Estimates for ideal, clean interfaces

{"compound": "ferroelectric orthorhombic ZrO2(100) covered by cubic TmAu(110)", "method": "ML-estimated r2SCAN+rVV10", "remark": "this method failed a lab check: work of separation", "W_sep [J/m2]": 1.79}